We note that AlP0.55Sb0.45 has an ML-estimated highest optical mode frequency of 435 cm-1.
At room temperature, PbI1.96Cl0.04 has an ML-estimated highest zone-center phonon frequency of 14 meV.
Ge2 Pr2 S7's room-temperature ML-estimated highest phonon frequency is 55 meV.
Worth remembering: Ca1 Co1 F5 has an ML-estimated highest phonon frequency of 560 cm⁻¹.
Using Br3 Cl5 In1 V1? Its ML-estimated highest phonon frequency is 410 cm⁻¹.
Co1 Nb2 S6 is characterized by an ML-estimated highest optical phonon frequency of 419 cm^-1.